Estimates for ideal, clean interfaces

Crystal  Theory  Remark  Result
I4/mmm TiH2(112) on Im-3m Ir3Ge7(110)  ML-predicted r2SCAN+rVV10  -  work of interfacial separation 2.37 J m⁻²
Au(111) deposited on NiSi3P4(102)  ML-predicted r2SCAN+rVV10  this method failed a lab check: work of separation  work of interfacial separation 1.78 J m⁻²
BaAg2(112) deposited on PrMg2(100)  ML-predicted r2SCAN+rVV10  -  work of interfacial separation 1.54 J m⁻²
NaHF2(11-20) deposited on cubic ZnS(110)  ML-predicted r2SCAN+rVV10  -  work of interfacial separation 0.59 J m⁻²
K2PtCl4(001) deposited on TmN(100)  ML-predicted r2SCAN+rVV10  -  work of interfacial separation 0.31 J m⁻²
Al(100) deposited on MgB4(100)  ML-predicted r2SCAN+rVV10  this method failed a lab check: work of separation  work of interfacial separation 1.31 J m⁻²
NbRu(110) deposited on InGaO3(0001)  ML-predicted r2SCAN+rVV10  this method failed a lab check: work of separation  work of interfacial separation 2.78 J m⁻²
NbPd3(001) deposited on Fe4N(111)  ML-predicted r2SCAN+rVV10  -  work of interfacial separation 4.61 J m⁻²
ZrB12(110) deposited on ZrSe3(001)  ML-predicted r2SCAN+rVV10  this method failed a lab check: work of separation  work of interfacial separation 1.33 J m⁻²
HfMo2(110) deposited on ScGe(001)  ML-predicted r2SCAN+rVV10  -  work of interfacial separation 3.64 J m⁻²
Pm-3n V3Sn(100) on P-62m Pt2Ge(10-10)  ML-predicted r2SCAN+rVV10  -  work of interfacial separation 4.08 J m⁻²
Cmcm HfTe5(021) on Pm-3m Ca3PN(110)  ML-predicted r2SCAN+rVV10  this method failed a lab check: work of separation  work of interfacial separation 0.82 J m⁻²
Pd3S(110) deposited on Ir2P(110)  ML-predicted r2SCAN+rVV10  -  work of interfacial separation 3.01 J m⁻²
Cu(110) deposited on Sr2Sn(101)  ML-predicted r2SCAN+rVV10  this method failed a lab check: work of separation  work of interfacial separation 1.88 J m⁻²
Pnma IrSi(010) on Fm-3m Rh(110)  ML-predicted r2SCAN+rVV10  -  work of interfacial separation 4.26 J m⁻²
Ni3Si(111) deposited on ScPt3(111)  ML-predicted r2SCAN+rVV10  -  work of interfacial separation 3.86 J m⁻²
Pd4S(001) deposited on Nb3Al2C(100)  ML-predicted r2SCAN+rVV10  -  work of interfacial separation 4.98 J m⁻²
Fm-3m Pd(100) on Pm-3m HoTl(100)  ML-predicted r2SCAN+rVV10  -  work of interfacial separation 4.57 J m⁻²
GeSe(100) deposited on NbRuSb(110)  ML-predicted r2SCAN+rVV10  -  work of interfacial separation 1.32 J m⁻²
P2/c MgWO4(110) on Fd-3m C(100)  ML-predicted r2SCAN+rVV10  -  work of interfacial separation 1.05 J m⁻²
WN(0001) deposited on TbMg(111)  ML-predicted r2SCAN+rVV10  -  work of interfacial separation 4.13 J m⁻²
LiTl(100) deposited on RbLaO2(0001)  ML-predicted r2SCAN+rVV10  this method failed a lab check: work of separation  work of interfacial separation 0.35 J m⁻²
Co(0001)/Ta-ended tungsten carbide-type TaN(0001)  ML-predicted r2SCAN+rVV10  this method has passed no lab check, and failed one on pairs that react  work of separation (WoS) 5.85 J m⁻²
TlBiS2(10-11) deposited on Cu2MgSiS4(110)  ML-predicted r2SCAN+rVV10  -  work of interfacial separation 0.47 J m⁻²